These calculated values have been blurred a little, so none is exact

With approximate DFT (r2SCAN), we obtain for magnesium interstitial migration in CdTe (2+ charge state) a migration barrier for 3D diffusion of 0.05 eV.
Calculations on manganese interstitial migration in BN (P63/mmc, no. 194) (hexagonal, neutral charge state, unpaired electrons: 3) with approximate hybrid DFT (HSE06) yield an E_mig within the (0 0 1) plane of 0.59 eV.
With approximate DFT (r2SCAN), we obtain for gold interstitial migration in GaInO4Zn (P2/m, no. 10) (ordered crystalline, 1+ charge state) (remark: r2SCAN's barrier changed by +0.31 eV from the smaller supercell to the larger, so it may not be converged in the cell's size) a migration energy (E_m) parallel to [0 1 0] of 1.51 eV.
Calculations on tungsten interstitial migration in Al2O3 (R-3c, no. 167) (corundum, 2+ charge state, unpaired electrons: 2) with approximate DFT (r2SCAN) (remark: 1 of the search's elastic bands or relaxations gave no result, which could hide a lower path) yield a migration energy (E_m) parallel to [0 0 1] of 4.45 eV.
With approximate hybrid DFT (HSE06), we obtain for Fe migration by the interstitial mechanism in GeO2 (P3121) (α-quartz, charge +3, unpaired electrons: 5) a migration energy (E_m) parallel to [0 0 1] of 0.92 eV.
With approximate DFT (r2SCAN), we obtain for bromine interstitial migration in Se2W (P63/mmc, no. 194) (bulk 2H, 1- charge state) (remark: r2SCAN's barrier changed by -0.36 eV from the smaller supercell to the larger, so it may not be converged in the cell's size) an E_mig within the (0 0 1) plane of 1.6 eV.
Calculations on vacancy-assisted diffusion of substitutional boron on silicon sites in Si (neutral charge state, unpaired electrons: 1) with approximate DFT (r2SCAN) yield a migration barrier for 3D diffusion of 2.45 eV.
Calculations on indium interstitial migration in TeZn (1+ charge state) with approximate DFT (r2SCAN) (remark: The lowest form's or the saddle's largest moves, in the smaller cell and then in HSE06, add up to over 0.8 Å, so HSE06's value is less sure) yield a migration barrier for 3D diffusion of 1.09 eV.